These calculated values have been blurred a little, so none is exact.

The ΔE (substituting for As in bulk In0.25Ga0.75As, relative to the main interface site) that approximate r²SCAN assigns to substitutional Te on the As site at the In0.25Ga0.75As/GaAs(001) interface (1.56×10¹⁴ cm⁻²) is -0.08 eV.
The approximate r²SCAN value of the E_seg (from bulk Ge) for Bi_Ge or Bi_Si at the Ge/Si(111) interface (1.95×10¹⁴ cm⁻²) is about -0.24 eV.
Approximate r²SCAN predicts the valence band offset (In0.5Al0.5As relative to In0.5Ga0.5As) for the interface between In0.5Al0.5As and the In0.5Ga0.5As(001) substrate to be -0.26 eV.
The predicted E_bind for neutral defects (positive if bound) for F on S's site next to N on S's site in 2H-MoS2 (P63/mmc), using approximate HSE06, is 1.74 eV.
With approximate HSE06, the E_bind for Ca_Al′ + Ca_Al′ → (Ca_Al-Ca_Al)′′ (positive if bound) for Ca on Al's site next to Ca on Al's site in wurtzite AlN (P63mc) is -0.31 eV.
As for the TiOs/4H-SiC(000-1) metal-semiconductor junction (remark: this method failed its lab check), the Ec − EF at the interface with approximate r²SCAN with HSE06 band edges comes out at 1.6 eV.
Our approximate HSE06 estimate of the migration barrier for 3D percolation for diffusion of interstitial Cl in zinc-blende GaP (q=-1) is 0.81 eV.
The entry for Si-site Sn at the junction of amorphous Ti0.33(Si,Ge)0.67 with Si0.5Ge0.5 (sample no. 4, layer 4, site no. 1, local environment: 1 Ge, 3 Si) records the approximate r²SCAN (Ansatz, on VASP's structure, k points: 4, spin orbit: False) impurity segregation energy from the bulk as -0.1 eV.
For Be_Ge at the GaAs/Ge(001) heterointerface (1.55×10¹⁴ cm⁻²), the E_seg (from bulk Ge) expected from approximate HSE06 is about -0.67 eV.
The value we adopt for the approximate r²SCAN migration barrier for 3D percolation of vacancy-assisted diffusion of substitutional Nb on Ir sites in fcc Ir is 2.50 eV.
Question: For the interface between Al0.25Ga0.75N and the GaN(0001) substrate, what is the valence band offset (Al0.25Ga0.75N relative to GaN) in approximate r²SCAN? Answer: about -0.3 eV.
Within the approximate HSE06 approximation, the E_bind for Sn_Hf^{×} + Sn_Hf^{×} → (Sn_Hf-Sn_Hf)^{×} (positive if bound) for Sn replacing Hf neighboring Sn replacing Hf (SnHf–SnHf) in monoclinic HfO2 (P2_1/c) takes the value 0.2 eV.
For Ca on Hf's site next to Sn on Hf's site in monoclinic HfO2 (P21/c), the E_rel (lowest found at r = 4.54 Å, q = -2, zero at the nearest pair) expected from approximate r²SCAN is about -0.18 eV.
In approximate HSE06 + SOC, the conduction band offset (In0.8125Al0.1875As0.75Sb0.25 relative to Al0.1875Ga0.8125As0.0625Sb0.9375) associated with an Al0.1875Ga0.8125As0.0625Sb0.9375/In0.8125Al0.1875As0.75Sb0.25 heterostructure on In0.9375Ga0.0625As(001) is -0.80 eV.
Note on N replacing O neighboring N replacing O (NO–NO) in rutile GeO2: E_bind for N_O′ + N_O′ → (N_O-N_O)′′ (positive if bound) with approximate HSE06 is about -0.2 eV.
The entry for zinc in rhodium at 450 K records the approximate r²SCAN segregation free energy at grain boundaries (ΔF_seg) as -0.39 eV.
Within approximate HSE06, the E_bind for neutral defects (positive if bound) for B on Si's site next to a vacancy of N in β-Si3N4 (P63/m) comes to about 4.57 eV.
